Surrogate-model predictions

* monoclinic ZrO2 [P21/c], complex of manganese replacing a zirconium atom and a Sn_Zr substitution: ML-predicted HSE06 (remark: shallow levels aren't counted) ε(0/-1) above the valence band maximum 1.97 eV
* Hf0.5Zr0.5O2 in hafnia's polar orthorhombic form, with Hf and Zr in alternate (001) planes, La substituting for Zr with the C_Hf substitutional defect as its nearest neighbour: ML-predicted HSE06 (remark: shallow levels aren't counted) position of the +1/0 level above the VBM 0.92 eV
* α-quartz SiO2, interstitial C next to interstitial O: ML-estimated HSE06 (remark: shallow levels aren't counted) energy of the +2/+1 transition above the valence band top 0.6 eV
* monoclinic HfO2, 1NN complex of one P atom in place of a host Hf atom with a single Nb atom replacing Hf: ML-estimated HSE06 (remark: shallow levels aren't counted) transition level above valence band (-2/-4) 5.2 eV